a-(Ta2O5)0.267(TiO2)0.342(HfO2)0.288(Bi2O3)0.103; ML-r²SCAN+rVV10 (remark: a learned potential made the glass); density 7.47 g/cm³
MnSrBaTe3 (Cmcm, #63); ML-r2SCAN meta-GGA (remark: without LO-TO splitting); highest zone-center phonon frequency 191 cm⁻¹